Estimated by a model fitted to DFT

film of TiB2(10-11) on Pd3S(001)
functional: estimated r²SCAN+rVV10
ideal work of separation: 3.39 J/m^2

film of HgCdTe2(001) [zincblende (100)] on PbS(100)
functional: estimated r²SCAN+rVV10
ideal work of separation: 0.3 J/m^2

film of Ni3Si(110) on trigonal GeO2(10-11)
functional: estimated r²SCAN+rVV10
remark: this method failed a lab check: work of separation
ideal work of separation: 2.51 J/m^2

film of BaSnO3(110) on TiS3(10-1)
functional: estimated r²SCAN+rVV10
ideal work of separation: 0.77 J/m^2

film of LuRh2(110) on W2C(010)
functional: estimated r²SCAN+rVV10
ideal work of separation: 4.7 J/m^2

film of Cu(100) on TaAs2(20-1)
functional: estimated r²SCAN+rVV10
ideal work of separation: 2.45 J/m^2

film of LaRu2(110) on Ta2N(10-10)
functional: estimated r²SCAN+rVV10
ideal work of separation: 4.23 J/m^2

film of MnPt(101) on La10Si8O3(10-10)
functional: estimated r²SCAN+rVV10
ideal work of separation: 2.48 J/m^2

film of Ti3AlN(110) on trigonal SiO2(01-11)
functional: estimated r²SCAN+rVV10
remark: this method failed a lab check: work of separation
ideal work of separation: 2.78 J/m^2

film of SiTe2(0001) on ScGe(111)
functional: estimated r²SCAN+rVV10
ideal work of separation: 1.02 J/m^2

Pnma SrZnO2(101) on Pnma BaH2(001)
functional: estimated r²SCAN+rVV10
ideal work of separation: 1.07 J/m^2

film of NbB2(0001) on Tb(0001)
functional: estimated r²SCAN+rVV10
ideal work of separation: 4.33 J/m^2

film of Mn2Au(110) on GeS(100)
functional: estimated r²SCAN+rVV10
remark: this method failed a lab check: work of separation
ideal work of separation: 1.09 J/m^2

Nb(110) on Ni2Si(101) (Co2Si structure)
functional: estimated r²SCAN+rVV10
remark: this method has passed no lab check, and failed one on pairs that react
ideal work of separation: 4.43 J/m^2

Pm-3m HoHg(100) on Pbca HfO2(010)
functional: estimated r²SCAN+rVV10
remark: this method failed a lab check: work of separation
ideal work of separation: 2.89 J/m^2

film of CuPN2(101) on PbTi3O7(001)
functional: estimated r²SCAN+rVV10
ideal work of separation: 1.03 J/m^2